Machine-learned estimates follow: all values approximate what the named method would give, and none is a calculation or measurement. Some random noise has been added.

For the interface segregation energy for the Ir/Si (111) interface with an extra lithium atom between lattice sites (remark: an idealized interface), the ML-r2SCAN meta-GGA value is -1.2 eV.
The table lists the ML-r2SCAN meta-GGA separation energy per unit area (after relaxation, impurity kept on the side that minimizes the energy) for a film of CoAl (110) on C54-type TiSi₂ (111) with carbon at an areal density of 11.1 nm^-2 at the interface (remark: not checked against measurements) as about 2.0 J/m2.
In ML-r2SCAN meta-GGA, the bulk-to-interface transfer energy (dopant energy at the best interface site minus that in the semiconductor) associated with tantalum at an interstitial site placed at the HfC-on-Ge (111) interface (remark: an idealized interface) is -3.2 eV.
As for Ta₂C (01-12) coated with Cu (111), with a sheet density of 8.8e14 carbon atoms per cm² at the boundary (remark: this method has passed no lab check, and failed one on pairs that react), the relaxed work of separation with ML-r2SCAN+rVV10 comes out at about 2.36 J/m2.
If you need the relaxed work of separation (cost per unit area of detaching the film, with the impurity on the more favourable face) for the interface between Au (111) and AlF₃ (01-12) containing 9.0 hydrogen atoms per square nanometre (remark: this method failed a lab check: a work of adhesion's change between two substrates), ML-r2SCAN+rVV10 gives 0.4 J/m2.
Turning to an extra molybdenum atom between lattice sites located at the Si (001)/Re boundary (remark: an idealized interface), the ML-r2SCAN meta-GGA interface segregation energy (lowest-energy interface site minus semiconductor bulk site) amounts to -2.1 eV.
Method: ML-r2SCAN+rVV10; property: interfacial work of separation (both surfaces relaxed, impurity retained by the one that binds it more strongly); structure: a film of Ta (110) on ZrO2-terminated BaZrO₃ (001) with sulfur at an areal density of 2.8 nm^-2 at the interface (remark: this method failed a lab check: a work of adhesion's change between two substrates); value: about 1.1 J/m2.
Modelling C on Zn's site next to interstitial Mo in ZnTe (F-43m) with ML-HSE06 hybrid DFT, one finds that the binding energy Eb for neutral defects (positive means attraction) is 3.9 eV.
For the energy of segregation (dopant at the optimal interface site minus dopant in the semiconductor) of a single bismuth atom replacing Si at the interface that SiGe (110) forms with NbGe₂ (CrSi2 type) (remark: an idealized interface), ML-r2SCAN meta-GGA yields -1.3 eV.
ML-r2SCAN meta-GGA work of separation after relaxation for Bi (0001) bonded to Al-terminated Nb₂AlC (0001) with 2.4e14 atoms/cm² of chlorine in between (remark: not checked against measurements): about 0.4 J/m2.
In this work, the segregation energy (best interface site versus semiconductor bulk, negative values favour pile-up) for tellurium occupying one Si site in the interfacial region of La₃In/Si (001) (remark: an idealized interface) at the ML-r2SCAN meta-GGA level is -3.29 eV.
Evaluating the association energy (energy released on pairing) for neutral defects for an aluminum–cobalt defect pair (Al_i–Co_i) in quartz-type GeO2 with ML-HSE06 hybrid DFT gives 1.6 eV.
Next is Bi (0001)/LaB₆ (111) with 5.9 hydrogen atoms per square nanometre between film and substrate (remark: not checked against measurements), where ML-r2SCAN meta-GGA puts the relaxed work of separation (cost per unit area of detaching the film, with the impurity on the more favourable face) at about 0.02 J/m2.
With exchange and correlation described by ML-r2SCAN+rVV10, the relaxed film-substrate work of separation for MoN (0001) coated with Os (0001), with titanium at a coverage of 1/2 ML at the boundary (remark: this method has passed no lab check, and failed one on pairs that react) is about 4.4 J/m2.
[ML-r2SCAN meta-GGA] The relaxed work of separation (cost per unit area of detaching the film, with the impurity on the more favourable face) for the RuAl (110)/VC (110) interface with fluorine at a dose of 8.3e14 cm^-2 (remark: not checked against measurements) is 1.8 J/m2.
